Surrogate-model predictions

{"compound": "Pt3Te4(0001) (R-3m)/Sb2TeSe2(0001) (R3m) junction", "method": "estimated r2SCAN+rVV10", "remark": "this method failed a lab check: work of separation", "work of separation per unit area [J m-2]": 0.44}
{"compound": "CuZn(110) on Pt-ended PtCoO2(0001) (delafossite structure)", "method": "estimated r2SCAN+rVV10", "remark": "this method has passed no lab check, and failed one on pairs that react", "interface separation energy [J m-2]": 4.76}
{"compound": "Pt2Si3(0001) (P6_3/mmc)/Ba2ZnAs2(110) (Ibam) junction", "method": "estimated r2SCAN+rVV10", "remark": "this method failed a lab check: work of separation", "work of separation per unit area [J m-2]": 1.14}
{"compound": "Pm-3m YbIn(110) on P2/c ScTaO4(010)", "method": "estimated r2SCAN+rVV10", "remark": "this method failed a lab check: work of separation", "work of separation per unit area [J m-2]": 1.63}
{"compound": "Co2AlSi2(0001) (P-3m1)/Ru2Si(010) (Pnma) junction", "method": "estimated r2SCAN+rVV10", "work of separation per unit area [J m-2]": 3.8}
{"compound": "Ibam V6Si5(010) on P4/nmm InBi(001)", "method": "estimated r2SCAN+rVV10", "work of separation per unit area [J m-2]": 1.55}
{"compound": "Ba2Nb5O9(001) (P4/mmm)/NbRuSb(110) (F-43m) junction", "method": "estimated r2SCAN+rVV10", "remark": "this method failed a lab check: work of separation", "work of separation per unit area [J m-2]": 1.52}
{"compound": "Nb2C(0001)/Ni(001) interface", "method": "estimated r2SCAN+rVV10", "remark": "this method has passed no lab check, and failed one on pairs that react", "interface separation energy [J m-2]": 5.35}
{"compound": "PdSi(011) (Pnma)/Ag2BaSnSe4(010) (I222) junction", "method": "estimated r2SCAN+rVV10", "remark": "this method failed a lab check: work of separation", "work of separation per unit area [J m-2]": 0.97}
{"compound": "TaB(010) (Cmcm)/TbZn(100) (Pm-3m) junction", "method": "estimated r2SCAN+rVV10", "work of separation per unit area [J m-2]": 4.05}
{"compound": "LaCuO3(10-14) (R-3c)/ZrB12(110) (Fm-3m) junction", "method": "estimated r2SCAN+rVV10", "work of separation per unit area [J m-2]": 4.53}
{"compound": "TaS3(10-1) (P2_1/m)/CdCl2(0001) (R-3m) junction", "method": "estimated r2SCAN+rVV10", "remark": "this method failed a lab check: work of separation", "work of separation per unit area [J m-2]": 0.17}
{"compound": "FePd(101) (P4/mmm)/InBi(102) (P4/nmm) junction", "method": "estimated r2SCAN+rVV10", "work of separation per unit area [J m-2]": 1.76}
{"compound": "LaRh2(100) (Fd-3m)/ScPd3(100) (Pm-3m) junction", "method": "estimated r2SCAN+rVV10", "work of separation per unit area [J m-2]": 3.45}
{"compound": "CuSe2(001) (Pnnm)/CdCl2(0001) (R-3m) junction", "method": "estimated r2SCAN+rVV10", "remark": "this method failed a lab check: work of separation", "work of separation per unit area [J m-2]": 0.2}
{"compound": "Fm-3m Cu(110) on P6/mmm ZrB2(0001)", "method": "estimated r2SCAN+rVV10", "work of separation per unit area [J m-2]": 3.82}
{"compound": "CuAu(101) (P4/mmm)/P(010) (Cmce) junction", "method": "estimated r2SCAN+rVV10", "remark": "this method failed a lab check: work of separation", "work of separation per unit area [J m-2]": 1.12}
{"compound": "LaSn3(110) (Pm-3m)/MoP(0001) (P-6m2) junction", "method": "estimated r2SCAN+rVV10", "work of separation per unit area [J m-2]": 3.29}
{"compound": "Ag(110) (Fm-3m)/AgLaOS(102) (P4/nmm) junction", "method": "estimated r2SCAN+rVV10", "remark": "this method failed a lab check: work of separation", "work of separation per unit area [J m-2]": 1.22}
{"compound": "RuO2(110) (P4_2/mnm)/PbSe(110) (Fm-3m) junction", "method": "estimated r2SCAN+rVV10", "remark": "this method failed a lab check: work of separation", "work of separation per unit area [J m-2]": 0.84}
{"compound": "P63/mmc Tm(0001) on Fm-3m ThN(100)", "method": "estimated r2SCAN+rVV10", "work of separation per unit area [J m-2]": 2.28}
{"compound": "TaSi2(0001) (P6_422)/Co2B(101) (I4/mcm) junction", "method": "estimated r2SCAN+rVV10", "work of separation per unit area [J m-2]": 4.38}
{"compound": "CaCd2Sb2(0001) (P-3m1)/SiO2(01-11) (P3_221) junction", "method": "estimated r2SCAN+rVV10", "work of separation per unit area [J m-2]": 0.79}
{"compound": "Ag(110) (Fm-3m)/MgAg(110) (Pm-3m) junction", "method": "estimated r2SCAN+rVV10", "work of separation per unit area [J m-2]": 2.05}
{"compound": "Nb2AlC(0001) (P6_3/mmc)/SrTa4O11(11-20) (P6_322) junction", "method": "estimated r2SCAN+rVV10", "remark": "this method failed a lab check: work of separation", "work of separation per unit area [J m-2]": 2.18}
{"compound": "Fm-3m K2Te(111) on Fdd2 PtF4(100)", "method": "estimated r2SCAN+rVV10", "work of separation per unit area [J m-2]": 1.93}
{"compound": "PrHg(111) (Pm-3m)/CdTe(111)A (F-43m) junction", "method": "estimated r2SCAN+rVV10", "remark": "this method failed a lab check: work of separation", "work of separation per unit area [J m-2]": 1.69}
{"compound": "MoSe2(0001) (P6_3/mmc)/PdF4(100) (Fdd2) junction", "method": "estimated r2SCAN+rVV10", "work of separation per unit area [J m-2]": 0.82}
{"compound": "ThN(111) (Fm-3m)/CuAlS2(110) (I-42d) junction", "method": "estimated r2SCAN+rVV10", "remark": "this method failed a lab check: work of separation", "work of separation per unit area [J m-2]": 2.07}
{"compound": "W2C(010) (Pbcn)/Si2N2O(110) (Cmc2_1) junction", "method": "estimated r2SCAN+rVV10", "remark": "this method failed a lab check: work of separation", "work of separation per unit area [J m-2]": 3.18}
{"compound": "Pd5B2(201) (C2/c)/V8N(100) (P4_2/mnm) junction", "method": "estimated r2SCAN+rVV10", "work of separation per unit area [J m-2]": 4.76}
{"compound": "Y2C3(100) (I-43d)/Ga2AsP(001) (P-4m2) [zincblende (100)] junction", "method": "estimated r2SCAN+rVV10", "remark": "this method failed a lab check: work of separation", "work of separation per unit area [J m-2]": 1.94}